orthorhombic Hg3BeS4 (space group #31) | ML-r²SCAN | r2SCAN-calculated ε_inf 7.8
hexagonal Li3Ga2 (space group #194) | ML-r²SCAN | electron-phonon resistivity at 300 K 16 μΩ-cm
rhombohedral ZnAlSbPo (space group #160), vacancy on the Po sublattice, at the allowed chemical potentials that minimize its formation energy | ML-r²SCAN+rVV10 with HSE06 band edges (remark: further charges may be stable) | defect formation energy with EF halfway between the VBM and CBM 2.2 eV
beta-Mg2V2O7, C substituting for Mg | ML-r²SCAN with HSE06 band edges (remark: further charges may be stable) | acceptor ionization energy (0/-) 3.8 eV
Ag2GeO2I2 (space group C2/m) | ML-r²SCAN | formation energy per atom -0.7 eV/atom
Y2Mg7ScAl8Ag (space group P4/nmm) | ML-r²SCAN | predicted VBM–CBM gap 0.0 eV
orthorhombic NbInSn (space group #64), (0 1 0)-oriented surface | ML-r²SCAN | surface energy γ 0.9 J m-2
orthorhombic Bi2MoO6(110) contacted by cubic TbHg(100) | ML-r²SCAN+rVV10 with HSE06 band edges (remark: this method failed a lab check; 4f levels left out) | Schottky barrier Φn 0.1 eV